orthorhombic Sr$_3$GeO (010) covered by monoclinic Bi$_2$O$_3$ (010) / ML-r2SCAN+rVV10 with HSE06 band edges / valence band offset ΔE$_v$ (positive if lower in the substrate): -2.48 eV
cubic Si (111) covered by rhombohedral KPrS$_2$ (0001), coincidence cell 4 / ML-r2SCAN+rVV10 with HSE06 band edges (remark: 4f levels left out) / valence band offset ΔE$_v$ (positive if lower in the substrate): 0.08 eV
orthorhombic InGaN$_2$ (010) [wurtzite (10-10)] covered by InSe (0001) [P$\bar{6}$m2] / ML-r2SCAN+rVV10 with HSE06 band edges / valence band offset ΔE$_v$ (positive if lower in the substrate): -0.11 eV
wurtzite-derived Mg$_2$PN$_3$ (100) covered by half-Heusler TaRuSb (110), coincidence cell 2 / ML-r2SCAN+rVV10 with HSE06 band edges / valence band offset ΔE$_v$ (positive if lower in the substrate): 1.76 eV